Machine-learning estimates, not calculations

ML-HSE06 gives a substitutional cadmium impurity at the boron site adjacent to a substitutional strontium impurity at the boron site in boron nitride (F-43m) a pair binding energy for Cd_{B}^0 + Sr_{B}^+ -> (Cd_{B}-Sr_{B})^+ (energy cost of separating the pair) of 1.2 eV. ML-predicted HSE06 predicts that an interstitial iron atom adjacent to an interstitial oxygen atom in silicon-I has a pair binding energy for EF at midgap (energy cost of separating the pair) of 0.44 eV. ML-estimated HSE06 gives a substitutional silver impurity at the cadmium site adjacent to a substitutional selenium impurity at the tellurium site in zinc-blende cadmium telluride a pair binding energy for neutral defects (energy cost of separating the pair) of 0.12 eV. surrogate HSE06 gives a substitutional tellurium impurity at the oxygen site adjacent to an oxygen vacancy defect in bixbyite indium oxide a pair binding energy for Te_{O}^2+ + Vac_{O}^2+ -> (Te_{O}-Vac_{O})^4+ (energy cost of separating the pair) of -0.28 eV. ML-HSE06 gives Ta on Al's site next to Y on Al's site in wurtzite AlN (P63mc) a pair binding energy for Ta_{Al}^2+ + Y_{Al}^0 -> (Ta_{Al}-Y_{Al})^2+ (energy cost of separating the pair) of 0.11 eV. surrogate HSE06 gives a substitutional oxygen impurity at the nitrogen site adjacent to an interstitial iron atom in beta-silicon nitride a pair binding energy for O_{N}^+ + Fe_{i}^0 -> (O_{N}-Fe_{i})^+ (energy cost of separating the pair) of 0.49 eV. surrogate HSE06 predicts that a substitutional silicon impurity at the aluminum site adjacent to an interstitial lithium atom in α-alumina (R-3c) has a pair binding energy for Si_{Al}^+ + Li_{i}^+ -> (Si_{Al}-Li_{i})^2+ (energy cost of separating the pair) of -0.36 eV. ML-HSE06 gives a substitutional lithium impurity at the zirconium site adjacent to a substitutional strontium impurity at the zirconium site in monoclinic zirconia a pair binding energy for Li_{Zr}^3- + Sr_{Zr}^2- -> (Li_{Zr}-Sr_{Zr})^5- (energy cost of separating the pair) of -0.73 eV. ML-estimated HSE06 gives a substitutional cadmium impurity at the scandium site adjacent to a substitutional nitrogen impurity at the oxygen site in cubic scandium oxide a pair binding energy for Cd_{Sc}^- + N_{O}^3+ -> (Cd_{Sc}-N_{O})^2+ (energy cost of separating the pair) of 1.79 eV. surrogate HSE06 gives a substitutional iron impurity at the zinc site adjacent to an oxygen vacancy defect in wurtzite zinc oxide a pair binding energy for Fe_{Zn}^0 + Vac_{O}^2+ -> (Fe_{Zn}-Vac_{O})^2+ (energy cost of separating the pair) of 0.32 eV. surrogate HSE06 gives Hf on Ga's site next to interstitial Be in wurtzite GaN (P63mc) a pair binding energy for Hf_{Ga}^+ + Be_{i}^2+ + 2 e⁻ -> (Hf_{Ga}-Be_{i})^+ (energy cost of separating the pair) of -0.18 eV. ML-HSE06 predicts that a substitutional nitrogen impurity at the oxygen site adjacent to a substitutional nitrogen impurity at the oxygen site in o-hafnium oxide (Pca21) has a pair binding energy for N_{O}^+ + N_{O}^+ -> (N_{O}-N_{O})^2+ (energy cost of separating the pair) of 3.03 eV. surrogate HSE06 predicts that In on C's site next to interstitial Ni in 3C-SiC (F-43m) has a pair binding energy for In_{C}^0 + Ni_{i}^0 -> (In_{C}-Ni_{i})^0 (energy cost of separating the pair) of 0.94 eV. estimated HSE06 gives a substitutional hafnium impurity at the gallium site adjacent to a substitutional silicon impurity at the gallium site in IGZO (P2/m) (alloy with ordered site occupancy) a pair binding energy for Hf_{Ga}^+ + Si_{Ga}^+ -> (Hf_{Ga}-Si_{Ga})^2+ (energy cost of separating the pair) of -0.13 eV. surrogate HSE06 gives a substitutional calcium impurity at the indium site adjacent to a substitutional fluorine impurity at the phosphorus site in ZB indium phosphide a pair binding energy for Ca_{In}^- + F_{P}^2+ -> (Ca_{In}-F_{P})^+ (energy cost of separating the pair) of 1.48 eV. surrogate HSE06 gives a substitutional fluorine impurity at the oxygen site adjacent to antisite oxygen on the gallium sublattice in beta-gallium oxide a pair binding energy for F_{O}^+ + O_{Ga}^+ -> (F_{O}-O_{Ga})^2+ (energy cost of separating the pair) of 0.6 eV. ML-HSE06 gives Be on Si's site next to a vacancy of Si in α-quartz SiO2 (P3221) a pair binding energy for Be_{Si}^2- + Vac_{Si}^4- -> (Be_{Si}-Vac_{Si})^6- (energy cost of separating the pair) of -3.25 eV. estimated HSE06 gives a substitutional beryllium impurity at the silicon site adjacent to a substitutional fluorine impurity at the nitrogen site in sinoite (disilicon dinitride oxide) a pair binding energy for Be_{Si}^2- + F_{N}^2+ -> (Be_{Si}-F_{N})^0 (energy cost of separating the pair) of 4.3 eV. ML-HSE06 predicts that a substitutional phosphorus impurity at the germanium site adjacent to an interstitial carbon atom in alpha-quartz germanium dioxide (P3121) has a pair binding energy for P_{Ge}^+ + C_{i}^0 -> (P_{Ge}-C_{i})^+ (energy cost of separating the pair) of 0.96 eV. surrogate HSE06 gives Ag on Zr's site next to Zr on Hf's site in HfZrO4 (Pc) (an ordered alloy) a pair binding energy for Ag_{Zr}^- + Zr_{Hf}^0 -> (Ag_{Zr}-Zr_{Hf})^- (energy cost of separating the pair) of 0.21 eV. estimated HSE06 gives substitutional aluminum adjacent to substitutional lanthanum in diamond-cubic germanium a pair binding energy for Al_{Ge}^- + La_{Ge}^+ + h⁺ -> (Al_{Ge}-La_{Ge})^+ (energy cost of separating the pair) of 0.8 eV. surrogate HSE06 gives a substitutional carbon impurity at the arsenic site adjacent to a substitutional phosphorus impurity at the arsenic site in zinc-blende gallium arsenide (F-43m) a pair binding energy for EF at midgap (energy cost of separating the pair) of -0.03 eV. ML-estimated HSE06 predicts that a substitutional gallium impurity at the zinc site adjacent to a substitutional tantalum impurity at the zinc site in zinc-blende ZnSe has a pair binding energy for Ga_{Zn}^+ + Ta_{Zn}^+ -> (Ga_{Zn}-Ta_{Zn})^2+ (energy cost of separating the pair) of -0.21 eV. surrogate HSE06 gives substitutional chlorine adjacent to substitutional sulfur in diamond (carbon) a pair binding energy for neutral defects (energy cost of separating the pair) of 4.03 eV.